Surrogate-model predictions

Calculations on I41md NbP(103) on P-3m1 AgScSe2(10-10) with ML-r2SCAN+rVV10 (remark: this method failed a lab check: work of separation) yield an interfacial work of separation of 0.94 J/m².
With ML-r2SCAN+rVV10, we obtain for orthorhombic PdSi(011) covered by hexagonal Nb3Te4(10-10) an interfacial work of separation of 1.51 J/m².
With ML-r2SCAN+rVV10, we obtain for Pt3Sn(111) on MoSi-ended Mo3Si(001) (A15 structure) (remark: this method has passed no lab check, and failed one on pairs that react) an interfacial work of separation of 3.73 J/m².
Calculations on Fm-3m Cu(111) on R-3 Y6WO12(10-11) with ML-r2SCAN+rVV10 (remark: this method failed a lab check: work of separation) yield an interfacial work of separation of 1.21 J/m².
Calculations on cation-ordered rock-salt Li3NbO4(100) covered by antiperovskite Ti3AlC(100) with ML-r2SCAN+rVV10 (remark: this method failed a lab check: work of separation) yield an interfacial work of separation of 2.51 J/m².
Calculations on orthorhombic Rb2Se3(010) covered by D88 Ti5Si3(10-11) with ML-r2SCAN+rVV10 (remark: this method failed a lab check: work of separation) yield an interfacial work of separation of 2.39 J/m².
With ML-r2SCAN+rVV10, we obtain for cubic LaNi2(110) covered by tetragonal V8N(110) an interfacial work of separation of 3.72 J/m².
Calculations on pyrite-type PdSb2(111) covered by CsCl-type PrHg(111) with ML-r2SCAN+rVV10 yield an interfacial work of separation of 2.65 J/m².
Calculations on I4/mcm Ba3SiO5(001) on Fd-3m Lu2Ti2O7(100) with ML-r2SCAN+rVV10 yield an interfacial work of separation of 1.39 J/m².
Calculations on the interface between Rh(001) and ReO3(110) with ML-r2SCAN+rVV10 (remark: this method has passed no lab check, and failed one on pairs that react) yield an interfacial work of separation of 1.38 J/m².
Calculations on orthorhombic GeF2(011) covered by hexagonal NbB2(10-11) with ML-r2SCAN+rVV10 (remark: this method failed a lab check: work of separation) yield an interfacial work of separation of 0.8 J/m².
Calculations on cubic HfN(100) covered by tetragonal TiGa3(001) with ML-r2SCAN+rVV10 yield an interfacial work of separation of 2.15 J/m².
Calculations on Pm-3m TmAu(110) on P6/mmm YGa2(0001) with ML-r2SCAN+rVV10 yield an interfacial work of separation of 2.36 J/m².
Calculations on tetragonal Sn(100) covered by cubic ZrRu(100) with ML-r2SCAN+rVV10 yield an interfacial work of separation of 3.61 J/m².
Calculations on cubic Y2Ti2O7(110) covered by cubic Ge(110) with ML-r2SCAN+rVV10 yield an interfacial work of separation of 0.85 J/m².
Calculations on the interface between Re(0001) and Ca-terminated CaSnO3(010) with ML-r2SCAN+rVV10 (remark: this method failed a lab check: a work of adhesion's change between two substrates) yield an interfacial work of separation of 1.3 J/m².